# Surrogate-model predictions for materials that may not exist

Ca5Ac3Br (I4/mcm, No. 140)
functional: ML-r2SCAN+rVV10
vibrational free energy (1000 K): -539 meV/atom